Machine-learning estimates, not calculations

ML-r²SCAN+rVV10 gives R-3c Ni3C(11-23) on Pna21 CdP2(100) (remark: this method failed a lab check: work of separation) a W_sep of 1.9 J/m^2. ML-r²SCAN+rVV10 predicts that monoclinic molybdenum dioxide (010) on a ZrRh₃(111) substrate has a W_sep of 2.8 J/m^2. ML-r²SCAN+rVV10 gives Fe2P-type palladium silicide (10−11) covered by platinum(111) (remark: this method has passed no lab check, and failed one on pairs that react) a W_sep of 3.4 J/m^2. ML-r²SCAN+rVV10 gives sodium(110) on a praseodymium oxybromide (001) substrate (remark: this method failed a lab check: work of separation) a W_sep of 0.2 J/m^2. ML-r²SCAN+rVV10 gives Gd₂BiO₂(001) on a copper dialuminide (211) substrate a W_sep of 2.1 J/m^2. ML-r²SCAN+rVV10 gives Pm-3m ZrRh3(111) on Pm-3m YbPd(110) a W_sep of 3.1 J/m^2. ML-r²SCAN+rVV10 predicts that I4/mmm VNi3(101) on P63/mcm Hf5Al3N(10-11) has a W_sep of 4.7 J/m^2. ML-r²SCAN+rVV10 predicts that zinc selenide (100) on an indium phosphide (100) substrate has a W_sep of 2 J/m^2. ML-r²SCAN+rVV10 gives Ti₆O(10-10) on a copper(100) substrate a W_sep of 3.6 J/m^2. ML-r²SCAN+rVV10 gives P6/mmm ThNi2(10-11) on Pna21 ZnSiN2(100) (remark: this method failed a lab check: work of separation) a W_sep of 3 J/m^2. ML-r²SCAN+rVV10 predicts that copper diselenide (010) on a copper germanium sulfide (010) substrate (remark: this method failed a lab check: work of separation) has a W_sep of 1 J/m^2. ML-r²SCAN+rVV10 gives P63/mmc Zr(0001) on P6/mmm NbB2(0001) a W_sep of 7.6 J/m^2. ML-r²SCAN+rVV10 predicts that LaCu₂(10-11) on a cobalt distannide (100) substrate has a W_sep of 2 J/m^2. ML-r²SCAN+rVV10 predicts that magnesium phosphide (110) on a cesium bromide (110) substrate has a W_sep of 0.5 J/m^2. ML-r²SCAN+rVV10 gives lead(111) on a Ca₂Pt₃O₈(0001) substrate (remark: this method failed a lab check: work of separation) a W_sep of 1.1 J/m^2. ML-r²SCAN+rVV10 gives FeB-type zirconium monosilicide (210) covered by lead(001) (remark: this method has passed no lab check, and failed one on pairs that react) a W_sep of 1.3 J/m^2. ML-r²SCAN+rVV10 predicts that β-Co(100) on a tantalum(110) substrate has a W_sep of 5 J/m^2. ML-r²SCAN+rVV10 predicts that Pa-3 PdSb2(111) on Fd-3m HfMo2(111) has a W_sep of 4.2 J/m^2. ML-r²SCAN+rVV10 predicts that cobalt monogermanide (001) on a Fe₃Al₂Si₄(001) substrate has a W_sep of 4.7 J/m^2. ML-r²SCAN+rVV10 predicts that yttrium monosilicide (010) on an YPd₃(111) substrate has a W_sep of 2.4 J/m^2. ML-r²SCAN+rVV10 predicts that Zr₃Al₃C₅(0001) on a strontium chloride (111) substrate (remark: this method failed a lab check: work of separation) has a W_sep of 0.5 J/m^2. ML-r²SCAN+rVV10 predicts that cobalt monogermanide (100) on a magnesium niobate (100) substrate (remark: this method failed a lab check: work of separation) has a W_sep of 0.8 J/m^2. ML-r²SCAN+rVV10 gives LaZn(110) on a β-Co(110) substrate a W_sep of 3.2 J/m^2. ML-r²SCAN+rVV10 predicts that R-3 Ba2BiSbO6(01-12) on I-42d AgGaSe2(101) has a W_sep of 0.9 J/m^2.